{"formula": "hexagonal SrBCu", "sg": "P-6m2", "xc": "ML-r²SCAN", "estimated band gap [eV]": 0.00}